Values estimated by a neural network (not simulated directly)

## cubic SiC$_2$N$_4$(100)/trigonal ZrS$_2$(0001) interface
ML-r2SCAN+rVV10 with HSE06 band edges results
conduction offset (film less substrate): 3.0 eV

## orthorhombic KCuO$_2$(110)/cubic MgAl$_2$O$_4$(110) interface
ML-r2SCAN+rVV10 with HSE06 band edges results
conduction offset (film less substrate): -4.0 eV